Estimated by a model fitted to DFT

estimated r²SCAN+rVV10 run on orthorhombic Y₄C₅ (100)/triclinic Fe₃Al₂Si₃ (001) interface (remark: this method failed a lab check: work of separation) finished: W_sep = 2.43 J/m^2